# Neural-network predictions (not simulated directly)

TeS$_{5}$ (space group #65); ML-r2SCAN+rVV10; bulk modulus: 18.5 GPa
PuB$_{12}$H$_{12}$ (space group #159); ML-r2SCAN; effective mass (holes): 19.6 m0
W$_{3}$Ru/a-SiO$_{2}$ interface; ML-r2SCAN (remark: a learned potential made the glass; this method failed a lab check); effective workfunction Φ$_{eff}$: 4.24 eV
KBe$_{4}$As$_{3}$P$_{2}$ (space group #123), Cr dopant on a K site; ML-HSE06 (remark: further charges may be stable); (0/-) acceptor level above the valence band: 0.98 eV
NbSe$_{2}$/MoSi$_{2}$N$_{4}$ monolayer junction; ML-r2SCAN+rVV10; ideal work of separation (unrelaxed): 0.30 J m-2
Sn$_{2}$FeRhO$_{6}$ (space group #139); ML-r2SCAN+U (remark: without LO-TO splitting); highest Γ-point phonon frequency: 684 cm^-1
Cs$_{2}$Cu(NO$_{3}$)$_{4}$ (space group #2), (0 0 1) face, from the bulk band edges; ML-r2SCAN+U; ionization potential: 6.40 eV
Na$_{2}$O(111) covered by CoAl(110); ML-r2SCAN+rVV10 (remark: this method failed a lab check); interfacial work of separation: 0.55 J m-2
TaVAl2 (space group P4/mmm), (112) surface; ML-r2SCAN; vacuum work function: 4.38 eV
Ni$_{2}$B(101) covered by Pd(111); ML-r2SCAN+rVV10 (remark: this method failed a lab check); interfacial work of separation: 4.07 J m-2
WTcF$_{6}$ (space group #166); ML-r2SCAN; effective mass (holes): 6.7 m0
Ba$_{2}$OsH$_{6}$ (space group #225), (1 0 0) face, from the bulk band edges; ML-r2SCAN; ionization potential: 3.46 eV
amorphous Sb28Ga11Se61; ML-r2SCAN+D3 (remark: a learned potential made the glass); energy of formation: -0.30 eV atom⁻¹
Cu5Si2B5 (space group C2/m); ML-r2SCAN; estimated E$_{g}$: 0.00 eV
Al-ended Ti$_{3}$AlC$_{2}$(0001) covered by Sb(0001); ML-r2SCAN+rVV10 (remark: this method failed a lab check); interfacial work of separation: 0.84 J m-2
Sr$_{4}$Ag$_{12}$P$_{7}$S (space group #12); ML-r2SCAN; estimated E$_{g}$: 0.00 eV